Values estimated by a neural network for possibly hypothetical materials (not first-principles results).

We ran ML-HSE06 hybrid DFT on Cs2Cd2AsI3 in P-4m2 and found that its predicted VBM–CBM gap is 1.93 eV.
We ran ML-HSE06 hybrid DFT on Rb3ZnBiP3 in P1 and found that its predicted VBM–CBM gap is 1.21 eV.
We ran ML-HSE06 hybrid DFT on Sr3Ca2FeAlSn5O18 in P3 and found that its predicted VBM–CBM gap is 3.91 eV.
We ran ML-HSE06 hybrid DFT on Y2PtS in R-3 and found that its predicted VBM–CBM gap is 0.00 eV.
When C10H20N2O2 in P-1 is calculated with ML-HSE06 hybrid DFT, the predicted VBM–CBM gap is 6.22 eV.
When calcium strontium orthosilicate (SrCaSiO4) in P21/m is calculated with ML-HSE06 hybrid DFT, the predicted VBM–CBM gap is 6.23 eV.
We ran ML-HSE06 hybrid DFT on Mo2O4F in P4/n and found that its predicted VBM–CBM gap is 1.15 eV.
We ran ML-HSE06 hybrid DFT on Sc4SeS3 in Cmmm and found that its predicted VBM–CBM gap is 0.00 eV.
When K4PbSnGe2 in I-4 is calculated with ML-HSE06 hybrid DFT, the predicted VBM–CBM gap is 1.17 eV.
We ran ML-HSE06 hybrid DFT on MnIn7Ca8O32 in P-1 and found that its predicted VBM–CBM gap is 2.64 eV.
We ran ML-evGW0 on Cs2ZrGe3O9 in P63/m and found that its predicted VBM–CBM gap is 7.07 eV.
We ran ML-HSE06 hybrid DFT on Mg2CaS3 in C2/m and found that its predicted VBM–CBM gap is 3.74 eV.
When In(SeO4)(OH) in Pnma is calculated with ML-G0W0 with spin-orbit coupling, the predicted VBM–CBM gap is 5.72 eV.
We ran ML-HSE06 hybrid DFT on Rb2Bi2Hf3S10 in C2/m and found that its predicted VBM–CBM gap is 2.42 eV.
We ran ML-HSE06 hybrid DFT on K2BePo2 in C2221 and found that its predicted VBM–CBM gap is 2.36 eV.
We ran ML-GW (G0W0 from r2SCAN) on GaPSe2S2 in Immm and found that its predicted VBM–CBM gap is 2.86 eV.
We ran ML-HSE06 hybrid DFT on Zn7Fe6Ni14O30 in R3m and found that its predicted VBM–CBM gap is 2.68 eV.
When Cs2NaW3S6N3 in Pbcm is calculated with ML-G0W0 with spin-orbit coupling, the predicted VBM–CBM gap is 3.18 eV.
When Ba(HF2)2 in Fddd is calculated with ML-HSE06 hybrid DFT, the predicted VBM–CBM gap is 9.66 eV.
When La2CoPdO6 in R-3 is calculated with ML-HSE06 hybrid DFT, the predicted VBM–CBM gap is 2.29 eV.
When Cs2TiNb2W3O17 in P-42m is calculated with ML-HSE06 hybrid DFT, the predicted VBM–CBM gap is 3.64 eV.
We ran ML-HSE06 hybrid DFT on Hf2(CN2)F6 in P21 and found that its predicted VBM–CBM gap is 5.17 eV.
We ran ML-HSE06 hybrid DFT on SrNdON in C2/c (remark: 4f levels left out) and found that its predicted VBM–CBM gap is 1.91 eV.
We ran ML-DD-r2SCANH with spin-orbit coupling on TiMnF6 in P21/m and found that its predicted VBM–CBM gap is 6.27 eV.
When YScTe3 in C2/c is calculated with ML-HSE06 hybrid DFT, the predicted VBM–CBM gap is 1.03 eV.
We ran ML-HSE06 hybrid DFT on Lu5BiSe5 in C2/m and found that its predicted VBM–CBM gap is 0.00 eV.
We ran ML-HSE06 hybrid DFT on Cd3Ni3H8O10 in I-4m2 and found that its predicted VBM–CBM gap is 2.94 eV.
We ran ML-HSE06 hybrid DFT on Cs4FeRuO6 in Amm2 and found that its predicted VBM–CBM gap is 2.26 eV.
We ran ML-HSE06 hybrid DFT on BeAlSiAs3 in I-42d and found that its predicted VBM–CBM gap is 1.63 eV.
We ran ML-HSE06 hybrid DFT on Al2Zn2Cd2Ga2As2S7 in P3m1 and found that its predicted VBM–CBM gap is 1.57 eV.
When FeAg3O12F4 in P21 is calculated with ML-HSE06 hybrid DFT, the predicted VBM–CBM gap is 1.10 eV.
When Ta3Se7 in P-3 is calculated with ML-HSE06 hybrid DFT, the predicted VBM–CBM gap is 0.00 eV.